Machine-learning estimates, not calculations

According to estimated HSE06, a complex of Sc replacing a Hf atom and a Si_Hf substitution in monoclinic HfO2 (space group P21/c) has a stabilization energy of the pair in Sc_Hf(+1) + Si_Hf(+1) → Sc_Hf–Si_Hf(+2) of 0.48 eV.

At the surrogate HSE06 level, B substituting for Si next to Cl on the C site in 3C-SiC shows a binding energy of the +1 complex of 2.58 eV.